Machine-learning estimates, not calculations

Formula	Symmetry	Case	Functional	Remark	Result
rhombohedral LaAlO₃	-	carbon atom occupying a lanthanum lattice site neighboring a hafnium atom occupying an aluminum lattice site	ML-estimated HSE06	shallow levels aren't counted	trap depth Ec − Et (3-/2-) 0.62 eV
monoclinic ZrO₂	-	aluminum atom occupying a zirconium lattice site neighboring a zinc atom occupying a zirconium lattice site	ML-estimated HSE06	shallow levels aren't counted	trap depth Ec − Et (3-/-) 3.42 eV
beta-Si3N4	P63/m	As on Si's site next to Mg on Si's site	estimated HSE06	shallow levels aren't counted	trap depth Ec − Et (-/0) 4.91 eV
β-Ga2O3	C2/m	Si on O's site next to interstitial K	ML-estimated HSE06	shallow levels aren't counted	trap depth Ec − Et (3+/5+) 2.38 eV
diamond (C)	-	substitutional arsenic atom neighboring a substitutional palladium atom	ML-estimated HSE06	shallow levels aren't counted	trap depth Ec − Et (+/2+) 5.25 eV
zinc-blende GaP	F-43m	As on Ga's site next to a vacancy of Ga	surrogate HSE06	shallow levels aren't counted	trap depth Ec − Et (0/+) 2.01 eV
monoclinic HfO₂	-	iron atom occupying a hafnium lattice site neighboring a lithium atom occupying a hafnium lattice site	estimated HSE06	shallow levels aren't counted	trap depth Ec − Et (5-/4-) 1.54 eV
corundum (Al₂O₃)	-	phosphorus atom occupying an aluminum lattice site neighboring a cobalt interstitial defect	ML-estimated HSE06	shallow levels aren't counted	trap depth Ec − Et (+/3+) 4.15 eV
Si₂N₂O	#36	fluorine atom occupying a nitrogen lattice site neighboring a titanium atom occupying a silicon lattice site	estimated HSE06	shallow levels aren't counted	trap depth Ec − Et (3-/2-) 0.49 eV
alpha-quartz GeO₂	-	beryllium atom occupying a germanium lattice site neighboring a niobium atom occupying a germanium lattice site	ML-HSE06	shallow levels aren't counted	trap depth Ec − Et (0/+) 3.79 eV
2H-WSe₂	-	selenium-site vacancy neighboring a carbon interstitial defect	ML-estimated HSE06	shallow levels aren't counted	trap depth Ec − Et (-/0) 0.14 eV
rutile (TiO₂)	-	oxygen-site vacancy neighboring an iron interstitial defect	ML-HSE06	shallow levels aren't counted	trap depth Ec − Et (4+/5+) 2.49 eV
wurtzite AlN	P63mc	N on Al's site next to interstitial Ni	surrogate HSE06	shallow levels aren't counted	trap depth Ec − Et (3-/2-) 0.75 eV
wurtzite GaN	P63mc	Ca on Ga's site next to interstitial N	ML-predicted HSE06	shallow levels aren't counted	trap depth Ec − Et (+/2+) 2.33 eV
BN	#216	nitrogen-site vacancy neighboring a fluorine interstitial defect	ML-predicted HSE06	shallow levels aren't counted	trap depth Ec − Et (-/0) 0.55 eV
hexagonal La₂O₃	-	manganese interstitial defect neighboring a nickel interstitial defect	ML-estimated HSE06	shallow levels aren't counted	trap depth Ec − Et (3+/4+) 3.41 eV
diamond cubic Si	Fd-3m	Ba on Si's site next to Se on Si's site	ML-predicted HSE06	shallow levels aren't counted	trap depth Ec − Et (+/2+) 0.92 eV
c-In₂O₃	-	nitrogen atom occupying an oxygen lattice site neighboring a manganese interstitial defect	ML-predicted HSE06	shallow levels aren't counted	trap depth Ec − Et (+/2+) 0.63 eV
quartz (SiO₂)	#154	hafnium atom occupying a silicon lattice site neighboring a chromium interstitial defect	ML-estimated HSE06	shallow levels aren't counted	trap depth Ec − Et (+/2+) 5.39 eV
cubic Y2O3	Ia-3	Al on Y's site next to I on O's site	ML-HSE06	shallow levels aren't counted	trap depth Ec − Et (+/2+) 4.83 eV
molybdenite (MoS₂)	#194	barium atom occupying a molybdenum lattice site neighboring a tantalum atom occupying a molybdenum lattice site	ML-predicted HSE06	shallow levels aren't counted	trap depth Ec − Et (2-/-) 0.54 eV
HfSiO₄	#141	magnesium atom occupying a hafnium lattice site neighboring a chlorine interstitial defect	ML-predicted HSE06	shallow levels aren't counted	trap depth Ec − Et (3-/2-) 2.29 eV
4H-SiC	#186	sulfur atom occupying a carbon lattice site neighboring a tellurium atom occupying a silicon lattice site	surrogate HSE06	shallow levels aren't counted	trap depth Ec − Et (2+/4+) 2.38 eV
cubic ZnS	-	carbon atom occupying a zinc lattice site neighboring a potassium interstitial defect	surrogate HSE06	shallow levels aren't counted	trap depth Ec − Et (+/3+) 2.31 eV
tetragonal SrTiO₃	-	indium atom occupying a strontium lattice site neighboring a silicon atom occupying a strontium lattice site	estimated HSE06	shallow levels aren't counted	trap depth Ec − Et (+/3+) 0.37 eV
InGaZnO₄	#10	yttrium atom occupying a zinc lattice site neighboring a chromium interstitial defect, compositionally ordered alloy	ML-HSE06	shallow levels aren't counted	trap depth Ec − Et (+/2+) 0.65 eV
wurtzite ZnO	#186	lutetium atom occupying a zinc lattice site neighboring a phosphorus atom occupying a zinc lattice site	surrogate HSE06	shallow levels aren't counted	trap depth Ec − Et (2+/4+) 1.3 eV